compound & symmetry & case & theory & remark & result \\
\hline
Y$_{5}$CuTe$_{4}$ & P4/mmm, tetragonal & - & ML-DFT-r2SCAN & - & K/G 1.85 \\
Lu$_{16}$Zr$_{15}$PO$_{55}$As & Pm, monoclinic & - & ML-DFT-r2SCAN & - & V/N 12.8 Å^3/atom \\
cubic HfN(100) deposited on monoclinic NbSb$_{2}$(20$\bar{1}$) & - & - & ML-r2SCAN+rVV10 & - & contact potential difference Φ(film) − Φ(substrate) -2.68 eV \\
C$_{16}$H$_{20}$CuMo$_{6}$N$_{6}$O$_{22}$ & P$\bar{1}$, triclinic & - & ML-DFT-r2SCAN & - & r2SCAN-calculated gap in the absence of spin-orbit effects 1.60 eV \\
Ir$_{4}$ZnIn$_{3}$ & Pmmm, orthorhombic & - & ML-DFT-r2SCAN & - & total magnetic moment per atom 0.000 Bohr magnetons per atom \\
SrY$_{8}$Ti$_{2}$AgAu & P$\bar{6}$2m, hexagonal & - & ML-DFT-r2SCAN & - & elastic constant C$_{12}$ 33 GPa \\
tetragonal WSi$_{2}$(001) deposited on bcc W(100) & - & - & ML-r2SCAN+rVV10 & - & minimum distance across the interface d$_{min}$ 2.44 Å \\
CaNi5In2 & P31m & - & ML-DFT-r2SCAN & - & small-sphere absorption in water over the 400–700 nm range 22.9 μm²/μm³ \\
MgSiO$_{3}$ (magnesium metasilicate) & R$\bar{3}$, rhombohedral & S incorporated on the O sublattice, in the growth that favours it most & ML-r2SCAN with HSE06 band edges & further charges may be stable & defect formation energy at the valence band maximum (q = +1) 1.24 eV \\
Y3BiS6 & I-4 & (211) surface & ML-DFT-r2SCAN & - & isotropic part of the surface stress tensor (positive for tension) 0.63 N/m \\
La2FeCr3Si4 & P-4m2 & - & ML-DFT-r2SCAN & - & elastic constant C$_{33}$ 148 GPa \\
Sr$_{9}$Zn$_{3}$PbI$_{26}$ & Imma, orthorhombic & - & ML-DFT-r2SCAN & - & energy separation ΔE to the next valence band 0.005 eV \\